Formula	Space group	Method	Result
Cmc21 K2Se3(100) on R-3c Al2O3(0001)	-	ML-r²SCAN+rVV10	interfacial dipole shift -0.15 eV
Zr3Pt7Si4	No. 12	ML-r²SCAN	imaginary part of the interband dielectric function at 0.75 eV 30.9
Mn2Co3Zn3	No. 47	ML-r²SCAN	transverse acoustic velocity 2.80 km/s
BaNiNbO6	P312	ML-r²SCAN+U	estimated lowest direct bandgap 1.09 eV